Q: What does ML-r2SCAN give for MnY2S4 (space group C2/m, #12)?
A: The average linear thermal expansion coefficient at 300 K is 12 10⁻⁶/K.